formula, space group, case, method, remark, result
fresnoite-type Na2VO(P2O7), -, -, ML-r²SCAN+U, -, shear modulus 36 GPa
CaLa2O6, P-31m, "(10-11) surface, from the bulk band edges", ML-HSE, -, ionization potential (IP) 6.0 eV
Sr2InGaS5, Cmc21, "(100)-oriented surface, from the bulk band edges", ML-HSE, -, ionization potential (IP) 5.9 eV
"NbPtSi contact to Si (100), with segregated Bi", -, -, ML-r²SCAN with HSE06 band edges, this method failed a lab check, n-type SBH 0.5 eV
GeSe (100) on Hf2N2S (0001), -, -, ML-r²SCAN+rVV10 with HSE06 band edges, -, valence band offset Ev(GeSe) − Ev(Hf2N2S) 0.8 eV
amorphous Ge55P12Sb9S24, -, -, ML-r²SCAN with HSE06's shift, a learned potential made the glass; this method failed a lab check, estimated Eg (Tauc) 0.4 eV
TaRu contact to β-Ga2O3 (-201), -, -, ML-r²SCAN with HSE06 band edges, this method failed a lab check, n-type SBH -0.1 eV
"a-HfO2/crystalline Ni3Ti interface, interfacial oxygen 4.5 nm⁻²", -, -, ML-r²SCAN, a learned potential made the glass; this method failed a lab check, effective work function (EWF) 4.3 eV
Cu2Mn3Sc3O12, C2/c, -, ML-r²SCAN+U, without LO-TO splitting, top zone-centre optical mode 695 cm-1
a-Al20.3Si18.6Y3.4O27.7N30, -, -, ML-r²SCAN, a learned potential made the glass, ε(0) 10
"a-Te-Sb-S (14 at.% Sb and 14 at.% S, balance Te)", -, -, ML-r²SCAN+D3, a learned potential made the glass, estimated band gap (tail states excluded) 0.9 eV
MnPaLa6, Fm-3m, "V_La^{×} defect, under lanthanum-rich conditions", ML-r²SCAN+U, -, E_form 1.4 eV